These calculated values have been blurred a little, so none is exact

approximate HSE06 run on 4H-SiC, O_C-V_C pair finished: binding energy for all-neutral constituents = 2.73 eV
approximate HSE06 run on monoclinic Ga2O3, nearest-neighbor pair of Mg replacing a Ga atom and a Ge_Ga substitution finished: binding energy associated with Ge_Ga(+1) + Mg_Ga(0) → Ge_Ga–Mg_Ga(+1) = 0.16 eV